# Properties predicted by machine learning for materials that may not exist (not simulated directly)

Calculations on an isolated Hf impurity in zirconium (P6<sub>3</sub>/mmc, no. 194) with ML-r2SCAN meta-GGA yield a heat of solution from its element of 0.12 eV.

Calculations on Sr<sub>5</sub>Ca<sub>2</sub>Ge<sub>5</sub> (C2/m, no. 12) with ML-r²SCAN+rVV10 yield a predicted band gap of 0.00 eV.

With ML-r2SCAN meta-GGA, we obtain for K<sub>2</sub>Ga<sub>2</sub>Sb<sub>2</sub>O<sub>7</sub> (P-3m1, no. 164) a hole mass of 4.6 m_e.

With ML-r²SCAN+rVV10 with HSE06 band edges, we obtain for LaMg<sub>2</sub>(111) on a Li<sub>2</sub>Te(111) substrate (remark: this method failed a lab check) an electron barrier of 0.64 eV.